Estimates for ideal, clean interfaces

We ran ML-estimated r²SCAN+rVV10 on a Ti3Ge(110)/NbAs(001) junction and found that its work of separation is 4.96 J m⁻².